Estimated by a model fitted to DFT

formula & theory & separation work [J/m²] \\
\hline
bcc Nb(110) on a monoclinic Co2Al9(101) substrate & ML-estimated r²SCAN+rVV10 & 3.95 \\
Pbcn Rh2O3(001) on P-4m2 AlInAs2(100) [zincblende (110)] & ML-estimated r²SCAN+rVV10 & 2.23 \\
tetragonal PdHg(110) on an orthorhombic Cu3Sn(001) substrate & ML-estimated r²SCAN+rVV10 & 1.85 \\
Cmc21 WP2(010) on Cmcm NbB(010) & ML-estimated r²SCAN+rVV10 & 3.77 \\